Estimates for ideal, clean interfaces

P63/mmc Ti3AlC2(0001) on Fm-3m Rb2Se(111) by ML-r²SCAN+rVV10 (remark: this method failed a lab check: work of separation) → work per unit area to separate the interface into two free surfaces 0.57 J/m²
IrGe<sub>4</sub>(10-11)/NbRu(101) by ML-r²SCAN+rVV10 → work per unit area to separate the interface into two free surfaces 3.37 J/m²